Properties predicted by machine learning for known or invented materials:

We ran ML-r2SCAN+rVV10 with HSE06 band edges on 1L ZrNCl contacted by Bi(011̄2) (remark: this method failed a lab check) and found that its n-type barrier height is 0.19 eV. We ran ML-HSE06 with spin–orbit coupling on the CdS₀.₂₅Se₀.₅₆₂₅Te₀.₁₈₇₅/Al₀.₉₃₇₅Ga₀.₀₆₂₅As₀.₃₁₂₅Sb₀.₆₈₇₅ heterojunction, pseudomorphic on GaAs(001) (remark: this method failed a lab check) and found that its hole barrier from CdS₀.₂₅Se₀.₅₆₂₅Te₀.₁₈₇₅ into Al₀.₉₃₇₅Ga₀.₀₆₂₅As₀.₃₁₂₅Sb₀.₆₈₇₅ is -0.94 eV. When the LaRhPtP₂ (001) surface (space group P4/nmm, tetragonal) is calculated with ML-DFT (r2SCAN), the vacuum work function is 4.39 eV. When 1L HfS₂ contacted by NiAl(110) is calculated with ML-r2SCAN+rVV10 with HSE06 band edges (remark: this method failed a lab check), the n-type barrier height is 0.31 eV. When Sn and U on each other's sites in Sn2UO2(PO4)2 (space group P-1) (charge: 0) is calculated with ML-DFT (r2SCAN), the site-exchange energy for two neighboring atoms is 2.82 eV. We ran ML-r2SCAN+rVV10 with HSE06 band edges on an orthorhombic BeAl₂O₄(100)/tetragonal BaTe₂(112) heterostructure and found that its hole barrier from BeAl₂O₄ into BaTe₂ is -3.45 eV. When AcCeRh10 (space group Pbca) is calculated with ML-DFT (r2SCAN), the estimated energy band gap is 0.00 eV. When CaHf₃N₄ (space group I4/mmm, tetragonal) is calculated with ML-r2SCAN+rVV10, quasi-harmonic to first order, the r²SCAN orientation-averaged coefficient of linear thermal expansion at 300 K is 7.2 ×10⁻⁶ K⁻¹. We ran ML-r2SCAN, quasi-harmonic to first order on YZr₄N₆ (space group Cmcm, orthorhombic) and found that its r²SCAN orientation-averaged coefficient of linear thermal expansion at 300 K is 6.8 ×10⁻⁶ K⁻¹. We ran ML-DFT (r2SCAN) on melt-quenched amorphous Cu–Ta–Hf–Ca (31 at.% Cu, 29 at.% Ta, 21 at.% Hf and 19 at.% Ca) (remark: a learned potential made the glass; the modulus is about 15% above a fully relaxed glass's) and found that its modulus of elasticity in tension is 58 GPa. We ran ML-r2SCAN+rVV10 on hexagonal Ti₃Al(101̄0) grown on hexagonal WS₂(0001) (remark: this method failed a lab check) and found that its interfacial work of separation is 1.54 J m-2. We ran ML-r2SCAN+rVV10 on Se₂₀H₂₂O₄ (space group C2, monoclinic) and found that its CBM effective mass is 1.81 m0.